Neural-network predictions for known or invented materials (not calculations):

Calculations on Ba3Ti9CoP6O33 (space group C2/m) with ML-r2SCAN+U shifted to the HSE06 gap yield a birefringence at long wavelengths of 0.117.